* PdGa on β-Ga2O3(001): ML-r²SCAN interface energy 1.52 J/m²
* Cd (0001)/Mo$_2$N (100) (anti-anatase structure) interface: ML-r²SCAN+rVV10 (remark: this method failed a lab check) work of interfacial separation per unit area 1.88 J/m²
* amorphous Ca-Nb-Ge-O-N (cation ratio Ca:Nb:Ge = 59:28:13, N/(N+O) = 0.13): ML-r²SCAN+rVV10 (remark: a learned potential made the glass) Young's modulus (Y) 77 GPa
* Al2WN4 (Fd-3m), (100) surface, from the bulk band edges: ML-HSE ionisation energy 6.86 eV
* junction between Hg$_{0.375}$Cd$_{0.625}$Se$_{0.5625}$Te$_{0.4375}$ and MgTe (substrate: CdTe(110)): ML-HSE06 + spin-orbit coupling (remark: this method failed a lab check) valence band step from the second layer to the first layer 0.61 eV
* Cs2 Pb1 Se1 Te1 (P2$_1$/m): ML-r²SCAN+rVV10 hole mass 0.97 m₀
* Ag2 Be1 S4 Sn1 (Pc), neutral vacant S site, sulfur chemical potential at its upper limit: ML-r²SCAN E$_f$ 1.57 eV
* AuAl$_2$ (111)/SnS$_2$ monolayer: ML-r²SCAN+rVV10 unrelaxed work of separation W$_{sep}$ 3.06 J/m²
* amorphous ZnSiWO$_x$ (Zn:Si:W = 44:36:20): ML-r²SCAN with HSE06's shift (remark: a learned potential made the glass; this method failed a lab check) predicted Tauc bandgap E$_g$ 4.48 eV
* GdSi$_2$/AlP (001): ML-r²SCAN interface energy -0.03 J/m²
* Ag2 Be1 Se4 Si1 (I-4), P substitutional on Si: ML-HSE (remark: further charges may be stable) (0/+1) donor level above the valence band 1.59 eV
* Li1 Nd1 O4 Ti1 (P4/nmm), for T = 300 K: ML-r²SCAN κ$_L$ (isotopically pure) 6.1 W m-1 K-1
* SrRuO$_3$ (100) [Pnma] contact to KCl (100) [Fm-3m]: ML-r²SCAN+rVV10 with HSE06 band edges (remark: this method failed a lab check) Φ$_{Bn}$ 2.29 eV
* Ir7 P7 S21 Se12 Zr2 (P1): ML-HSE predicted band gap 1.94 eV
* C$_8$H$_{18}$BrNO$_2$SZn (P-1): ML-r²SCAN+rVV10 hole mass 9.5 m₀
* B1 Ca1 N3 Sr2 (P4/mmm), La substitutional on Ca, growth conditions giving the lowest defect formation energy: ML-r²SCAN with HSE06 band edges (remark: further charges may be stable) defect formation energy E^f for a mid-gap Fermi level -0.26 eV
* ZrO(NO$_3$)$_2$ (zirconium dinitrate oxide) (C2/c): ML-r²SCAN+rVV10 formation energy -1.26 eV atom⁻¹
* Pd1 Pt2 Te3(10-12) surface (P6$_3$/mmc): ML-r²SCAN E$_{vac}$ − E$_F$ 4.80 eV
* Ba (elemental barium) (I4$_1$/amd), strontium dissolved at low concentration: ML-r²SCAN dissolution energy from the elemental solute 0.24 eV
* Hf1 Pt6 Ta1 (P6$_3$/mmc), Ta_Pt–Pt_Ta double antisite, charge: 0: ML-r²SCAN formation energy of a close antisite pair 2.32 eV
* Ba(110) on TiC(001) (rock salt structure): ML-r²SCAN+rVV10 (remark: this method failed a lab check) work of interfacial separation per unit area 1.36 J/m²
* amorphous Ge–Te–Se (15 at.% Ge, 26 at.% Te and 59 at.% Se): ML-r²SCAN (remark: a learned potential made the glass) static k value 13.6
* Br3 C1 N1 Rb4(010) surface (Aem2): ML-r²SCAN E$_{surf}$ 0.18 J/m²
* Zn(OH)$_2$·H$_2$O(10-14) surface (R3): ML-r²SCAN E$_{surf}$ 0.41 J/m²
* Mo2 O9 Sr3 (C2/c): ML-HSE (remark: without LO-TO splitting) maximum zone-center phonon frequency (no LO-TO splitting) 900 1/cm
* Ga35VN36 (P3m1), S on N's site: ML-r²SCAN with HSE06 band edges (remark: further charges may be stable) (0/+1) donor level above the valence band 2.30 eV
* FeNi2Pt (P42/mmc): ML-r²SCAN free-carrier plasma frequency 5.67 eV
* AlVO$_4$ (aluminium orthovanadate) (I4$_1$/amd): ML-HSE ion-clamped dielectric constant 4.03
* junction between PbTiO$_3$ and K$_{0.5}$Ag$_{0.5}$Ta$_{0.5}$Nb$_{0.5}$O$_3$ (substrate: Ba$_{0.5}$Pb$_{0.5}$TiO$_3$(001)): an ML model of a dielectric-dependent hybrid + spin-orbit coupling (remark: this method failed a lab check) conduction band step from the first layer to the second layer -0.13 eV
* TaB$_2$ (0001) [P6/mmm] contact to PtP$_2$ (110) [Pa-3]: ML-r²SCAN+rVV10 with HSE06 band edges (remark: this method failed a lab check) Φ$_{Bn}$ 0.98 eV
* Y4Mg (I4/mmm): ML-r²SCAN formation energy 0.00 eV atom⁻¹
* C3 Ge2 Zr5 (R-3m): ML-r²SCAN shear modulus 112 GPa